At the ML-r2SCAN+rVV10 level, HoAs(100) (Fm-3m) grown on NiGe(101) (Pnma) (remark: this method failed a lab check) shows a work per unit area to separate the interface into two free surfaces of 1.76 J m⁻².
According to ML-r2SCAN with HSE06's shift, a-(GeO2)0.73(SrO)0.21(ZnO)0.06 (remark: a learned potential made the glass; this method failed a lab check) has an estimated Tauc optical gap of 4.28 eV.
At the ML-r²SCAN level, Nd6MgAl4ZnO17 [Fm-3m] shows an optical dielectric constant of 4.25.
At the ML-r²SCAN level, La3Ga4 [Immm] shows a modulus of rigidity of 35.0 GPa.
According to ML-r²SCAN, the (001) surface of Zr3N4 [Cmcm] has an ionization potential of 5.50 eV.
At the ML-r2SCAN+rVV10 level, BaLa2Se4 [C2/m] shows an average LTC at 300 K excluding isotope scattering, from r2SCAN Boltzmann transport calculations of 1.83 W/(m·K).
According to ML-r²SCAN, a crystalline ReTiC2 gate on ZrO2, with 4.5 interfacial O atoms per nm² (remark: a learned potential made the glass) has an unrelaxed W_sep of 3.52 J m⁻².
At the ML-r2SCAN with hybrid band edges level, the GaAs/Ta0.6Dy0.4O2.1 interface (remark: a learned potential made the glass; this method failed a lab check; 4f levels left out) shows an electron tunneling barrier of 1.58 eV.
At the ML-r2SCAN with HSE06's shift level, a-Ge11Sb33Se56 (at.%) (remark: a learned potential made the glass; this method failed a lab check) shows an estimated Tauc optical gap of 1.20 eV.
At the ML-r2SCAN with HSE06 band edges level, Mg on Sc's site in Y3ScO6 [R-3] (remark: further charges may be stable) shows an acceptor ionization energy (0/-) of 1.09 eV.
According to ML-r2SCAN+rVV10 with HSE06 band edges, Pb on Tl's site in Tl3BSe3 [P21/m] (remark: further charges may be stable) has a donor level (+/0) above E_v of 1.18 eV.
According to ML-r2SCAN+rVV10, a bilayer of MnTe2 (remark: this method failed a lab check) has an energy per unit area required to separate the layers of 0.384 J m⁻².
According to ML-HSE, the (201) surface of Bi2SF4 [P42/mnm] (from the bulk band edges) has an ionization potential of 6.29 eV.
According to ML-r2SCAN+rVV10, Be2SbN3 [C2/m] has a compression modulus of 200 GPa.
At the ML-r2SCAN+rVV10 level, amorphous In81Zn14W5 oxide (remark: a learned potential made the glass) shows a formation energy of -1.79 eV/atom.
At the ML-r2SCAN+rVV10 level, Ba2La3Mg9CdBiSb10 [P-1] shows a compression modulus of 43.8 GPa.
At the ML-HSE level, Ba2YO3Br [P4/nmm] shows an optical dielectric constant of 3.59.
According to ML-r2SCAN+rVV10, BaAg5(10-10) (P6/mmm) grown on PrOBr(001) (P4/nmm) (remark: this method failed a lab check) has a work per unit area to separate the interface into two free surfaces of 0.35 J m⁻².
At the ML-r2SCANh level, CsTaF6 [R-3] shows an enthalpy of formation of -3.57 eV/atom.
At the ML-r2SCAN+rVV10 level, HgCdTe2(001) (P-4m2) [zincblende (100)] grown on YCuS2(100) (Pnma) (remark: this method failed a lab check) shows a work per unit area to separate the interface into two free surfaces of 0.34 J m⁻².
According to an ML model of the study of adsorption in HSE06+D4 (starting from r2SCAN's structures), the (0001) surface of Ta2C [P-3m1] has an E_ads(O) from HSE06+D4 of -2.81 eV.
According to ML-r²SCAN, WIr on InAlP2(001) has a γ_int of 0.93 J m⁻².
At the ML-r²SCAN level, amorphous SiO2/HfO2 with an oxide layer of 75% Yb and 25% Sc (remark: a learned potential made the glass; this method failed a lab check; the HfO2 is largely crystalline) shows a threshold voltage shift of -0.225 V.
According to ML-r²SCAN, the (B_Re + Re_B) defect complex in ZrRe4B5 [Cmcm] (charge: 0) has a formation energy of a close antisite pair of 4.89 eV.